# Properties predicted by machine learning for real and hypothetical materials

Q: What does ML-r2SCAN+rVV10 give for the (100) facet of Ag(C$_{6}$H$_{4}$N$_{2}$)$_{2}$(NO$_{3}$) (#5) (from the bulk band edges)?
A: The ionization potential is 5.03 eV.